1. Te8O15 (C2, #5): ML-r2SCAN meta-GGA E_form -1.03 eV per atom